Q: What does an ML model of a dielectric-dependent hybrid+SOC give for the interface of AgTaO3 with K0.5Ag0.5NbO3, (001) orientation, at the in-plane lattice constant of SrTiO3 (remark: this method failed a lab check)?
A: The barrier height for electrons going from AgTaO3 to K0.5Ag0.5NbO3 is -0.79 eV.

Task: estimate the ML model of a dielectric-dependent hybrid+SOC result for the interface of β-Al0.75In0.25GaO3 with β-AlGaO3, (−201) orientation, at the in-plane lattice constant of β-Al1.5Ga0.5O3 (remark: this method failed a lab check).
Answer: barrier height for electrons going from β-Al0.75In0.25GaO3 to β-AlGaO3 0.45 eV

Task: estimate the ML model of a dielectric-dependent hybrid+SOC result for the interface of β-Al0.5Ga1.5O3 with β-Al1.25In0.5Ga0.25O3, (−201) orientation, at the in-plane lattice constant of β-Al1.5Ga0.5O3 (remark: this method failed a lab check).
Answer: barrier height for electrons going from β-Al0.5Ga1.5O3 to β-Al1.25In0.5Ga0.25O3 0.12 eV

Task: estimate the ML model of a dielectric-dependent hybrid+SOC result for the interface of β-Al1.5In0.25Ga0.25O3 with β-Al0.75In0.25GaO3, (−201) orientation, at the in-plane lattice constant of β-Ga2O3 (remark: this method failed a lab check).
Answer: barrier height for electrons going from β-Al1.5In0.25Ga0.25O3 to β-Al0.75In0.25GaO3 -0.48 eV

Task: estimate the ML model of a dielectric-dependent hybrid+SOC result for the interface of β-Al0.75Ga1.25O3 with β-Al1.5In0.25Ga0.25O3, (−201) orientation, at the in-plane lattice constant of β-Al1.25In0.5Ga0.25O3 (remark: this method failed a lab check).
Answer: barrier height for electrons going from β-Al0.75Ga1.25O3 to β-Al1.5In0.25Ga0.25O3 0.45 eV

Task: estimate the ML model of a dielectric-dependent hybrid+SOC result for the interface of β-Al1.5In0.5O3 with β-Al0.5Ga1.5O3, (010) orientation, at the in-plane lattice constant of β-AlGaO3 (remark: this method failed a lab check).
Answer: barrier height for electrons going from β-Al1.5In0.5O3 to β-Al0.5Ga1.5O3 -0.23 eV

Q: What does an ML model of a dielectric-dependent hybrid+SOC give for the interface of NaTa0.5Sb0.5O3 with Sr0.5Pb0.5Hf0.5Ge0.5O3, (001) orientation, at the in-plane lattice constant of NdGaO3 (remark: this method failed a lab check)?
A: The barrier height for electrons going from NaTa0.5Sb0.5O3 to Sr0.5Pb0.5Hf0.5Ge0.5O3 is 0.15 eV.

Task: estimate the ML model of a dielectric-dependent hybrid+SOC result for the interface of β-Al0.75Ga1.25O3 with β-Al0.75In0.5Ga0.75O3, (−201) orientation, at the in-plane lattice constant of β-AlIn0.25Ga0.75O3 (remark: this method failed a lab check).
Answer: barrier height for electrons going from β-Al0.75Ga1.25O3 to β-Al0.75In0.5Ga0.75O3 -0.39 eV

Q: What does an ML model of a dielectric-dependent hybrid+SOC give for the interface of NaNbO3 with PbTi0.25Ge0.75O3, (001) orientation, at the in-plane lattice constant of PbSnO3 (remark: this method failed a lab check)?
A: The barrier height for electrons going from NaNbO3 to PbTi0.25Ge0.75O3 is 0.10 eV.

Task: estimate the ML model of a dielectric-dependent hybrid+SOC result for YAl0.5Sc0.5O3/CaHfO3 on SrTiO3(001) (remark: this method failed a lab check).
Answer: barrier height for electrons going from YAl0.5Sc0.5O3 to CaHfO3 -0.46 eV

Task: estimate the ML model of a dielectric-dependent hybrid+SOC result for the interface of SrZrO3 with KTa0.5Nb0.5O3, (001) orientation, at the in-plane lattice constant of BaHf0.75Ti0.25O3 (remark: this method failed a lab check).
Answer: barrier height for electrons going from SrZrO3 to KTa0.5Nb0.5O3 -2.22 eV

Task: estimate the ML model of a dielectric-dependent hybrid+SOC result for the interface of Sr0.5Pb0.5GeO3 with AgTaO3, (001) orientation, at the in-plane lattice constant of PrScO3 (remark: this method failed a lab check).
Answer: barrier height for electrons going from Sr0.5Pb0.5GeO3 to AgTaO3 1.62 eV

Task: estimate the ML model of a dielectric-dependent hybrid+SOC result for the interface of KNbO3 with PbZr0.5Ti0.5O3, (001) orientation, at the in-plane lattice constant of SrZr0.25Sn0.75O3 (remark: this method failed a lab check).
Answer: barrier height for electrons going from KNbO3 to PbZr0.5Ti0.5O3 1.07 eV

Task: estimate the ML model of a dielectric-dependent hybrid+SOC result for the interface of β-Al1.25In0.5Ga0.25O3 with β-Al0.75In0.5Ga0.75O3, (−201) orientation, at the in-plane lattice constant of β-Al0.75In0.5Ga0.75O3 (remark: this method failed a lab check).
Answer: barrier height for electrons going from β-Al1.25In0.5Ga0.25O3 to β-Al0.75In0.5Ga0.75O3 -0.39 eV

Task: estimate the ML model of a dielectric-dependent hybrid+SOC result for the interface of AgSbO3 with AgTaO3, (001) orientation, at the in-plane lattice constant of LaGaO3 (remark: this method failed a lab check).
Answer: barrier height for electrons going from AgSbO3 to AgTaO3 2.22 eV

Q: What does an ML model of a dielectric-dependent hybrid+SOC give for the interface of β-Al0.25Ga1.75O3 with β-Al0.25In0.5Ga1.25O3, (010) orientation, at the in-plane lattice constant of β-Al0.5Ga1.5O3 (remark: this method failed a lab check)?
A: The barrier height for electrons going from β-Al0.25Ga1.75O3 to β-Al0.25In0.5Ga1.25O3 is -0.62 eV.